Learned estimates of DFT results for possibly hypothetical materials (not simulated directly).

Q: What does ML-r²SCAN+rVV10 with HSE06 band edges give for P-1 CaGe2O5(10-1) on Fm-3m GeTe(100), fit 2?
A: The valence offset (film less substrate) is -3.8 eV.

Task: estimate the ML-r²SCAN+rVV10 with HSE06 band edges result for R-3 ZnPdF6(01-12) on I-4 ZnGa2Te4(100).
Answer: valence offset (film less substrate) -3.2 eV